Machine-learning estimates, not calculations

| crystal | functional | remark | work of separation [J/m²] |
|---|---|---|---|
| orthorhombic PbO(100) covered by rhombohedral KHoS₂(10-14) | estimated r2SCAN+rVV10 | - | 0.42 |
| R-3m PtCoO2(0001) on P63mc KSnAs(10-10) | estimated r2SCAN+rVV10 | this method failed a lab check: work of separation | 2.71 |
| monoclinic Pt₃Si(10-1) covered by D8m V₅Si₃(110) | estimated r2SCAN+rVV10 | - | 4.4 |
| P63/mmc Ti2AlN(0001) on F-43m ScNiBi(100) | estimated r2SCAN+rVV10 | this method failed a lab check: work of separation | 2.95 |